Calculated results with some random noise added

approximate HSE06 run on 4H-SiC, boron atom occupying a silicon site paired with scandium replacing a silicon atom finished: ε(-1/-2) above the valence band maximum = 1.35 eV
approximate HSE06 run on alpha-Al2O3 (R-3c), La substituting for Al next to a H interstitial finished: binding energy with the Fermi level at mid-gap = 0.45 eV
approximate HSE06 run on ferroelectric orthorhombic HfO2, nearest-neighbour configuration of La substituting for Hf and the N_O substitutional defect finished: binding energy (positive if they attract) (La_Hf(-1) + N_O(+2) → La_Hf–N_O(+1)) = 0.81 eV
approximate HSE06 run on alpha-quartz SiO2 (P3221), nearest-neighbor pair of C at a Si site and As in place of one Si atom (remark: the host may rearrange around As_Si–C_Si(-1)) finished: binding energy (positive if they attract) (As_Si(-1) + C_Si(0) → As_Si–C_Si(-1)) = 1.39 eV